| Crystal | Theory | Remark | Modulus of elasticity in tension [GPa] |
|---|---|---|---|
| amorphous GeSiSbTe (atomic ratio Ge:Si:Sb:Te = 39:8:13:40) | ML-r²SCAN+rVV10 | a learned potential made the glass | 32.2 |
| amorphous GeSiSbSe (atomic ratio Ge:Si:Sb:Se = 19:20:15:46) | ML-r²SCAN+rVV10 | a learned potential made the glass | 25.0 |
| amorphous Ga15Zr19Se66 | ML-r²SCAN+rVV10 | a learned potential made the glass | 33.8 |
| amorphous CaTiN (atomic ratio Ca:Ti:N = 70:24:6) | ML-r2SCAN | a learned potential made the glass; the modulus is about 15% above a fully relaxed glass's | 22.1 |
| amorphous InTe (atomic ratio In:Te = 34:66) | ML-r²SCAN+rVV10 | a learned potential made the glass | 25.0 |
| amorphous Hf–Ti–Ta–O (26.6 at.% Hf, 3.3 at.% Ti, 3 at.% Ta and 67.2 at.% O) | ML-r²SCAN+rVV10 | a learned potential made the glass | 143 |
| amorphous GeTeSe (atomic ratio Ge:Te:Se = 11:67:22) | ML-r²SCAN+rVV10 | a learned potential made the glass | 17.9 |
| amorphous WCoB (atomic ratio W:Co:B = 37:34:29) | ML-r2SCAN | a learned potential made the glass; the modulus is about 15% above a fully relaxed glass's | 254 |
| amorphous La–Al–Ti–O (19.6 at.% La, 10.7 at.% Al, 8.1 at.% Ti and 61.6 at.% O) | ML-r²SCAN+rVV10 | a learned potential made the glass | 93 |
| amorphous La–Hf–Zr–O–N (16.8 at.% La, 15.6 at.% Hf, 8.6 at.% Zr, 29.5 at.% O and 29.5 at.% N) | ML-r²SCAN+rVV10 | a learned potential made the glass | 107 |
| amorphous GeSbSe (atomic ratio Ge:Sb:Se = 17:54:29) | ML-r²SCAN+rVV10 | a learned potential made the glass | 30.1 |
| amorphous Ga56Al38Ti6 oxide | ML-r²SCAN+rVV10 | a learned potential made the glass | 129 |
| amorphous Ta–Y–Si–O (22 at.% Ta, 7.7 at.% Y, 1.2 at.% Si and 69 at.% O) | ML-r²SCAN+rVV10 | a learned potential made the glass | 95 |
| amorphous YHf (atomic ratio Y:Hf = 81:19) | ML-r2SCAN | a learned potential made the glass; the modulus is about 15% above a fully relaxed glass's | 41.6 |
| amorphous ZrSbSe (atomic ratio Zr:Sb:Se = 7:13:80) | ML-r²SCAN+rVV10 | a learned potential made the glass | 17.0 |
| amorphous B–Al–O–N (35.8 at.% B, 7.8 at.% Al, 38.3 at.% O and 18 at.% N) | ML-r²SCAN+rVV10 | a learned potential made the glass | 76 |